These calculated values have been blurred a little, so none is exact

At the approximate r²SCAN level, phosphorus interstitial migration in aluminium arsenide (AlAs) in F-43m (zinc-blende, q = -1) shows a 3D migration energy barrier Em of 1.32 eV.